Estimates for ideal, clean interfaces

crystal & theory & remark & work of separation [J/m²] \\
\hline
tetragonal V3B2(201) on top of β-ThCl4(101) & ML-r²SCAN+rVV10 & this method failed a lab check: work of separation & 1.18 \\